The following values are all machine-learning estimates of the named functional's results, rather than calculations or measurements. Some random noise has been added.

The surrogate DFT (r2SCAN) prediction for the film-substrate work of separation (including relaxation, with the impurity remaining on the surface where it is more stable) of Al3Sc(111) deposited over 6.2e14 atoms/cm² of boron on Zr-terminated ZrB2(0001) (aluminium diboride structure) (remark: not checked against measurements) is about 3.3 J m⁻².
Modelling Ca(001) bonded to B-terminated ZrB2(0001) (aluminium diboride structure) with sulfur impurities at 4.8e14 cm⁻² in between (remark: not checked against measurements) with surrogate DFT (r2SCAN), one finds that the film-substrate work of separation (including relaxation, with the impurity remaining on the surface where it is more stable) is 2.5 J m⁻².
Using surrogate DFT (r2SCAN), we find that the work of separation for OsB2(110) (ruthenium diboride structure) covered first with sulfur at a dose of 1.3e15 cm^-2 and then with Tl(0001) (remark: not checked against measurements) is 0.8 J m⁻².
With surrogate DFT (r2SCAN), the interfacial work of separation (both surfaces relaxed, impurity retained by the one that binds it more strongly) for an overlayer of Ga(010) on SiC(11-20) (4H structure) with 11.2 atoms/nm² of nitrogen at the buried interface (remark: not checked against measurements) is 2.12 J m⁻².
Estimated relaxed work of adhesion for Ta2C(01-12) (anti-CdI2 structure) covered first with 13.3 atoms/nm² of nitrogen and then with Pd(111) (remark: this method has passed no lab check, and failed one on pairs that react) (surrogate r2SCAN+rVV10): 1.3 J m⁻².
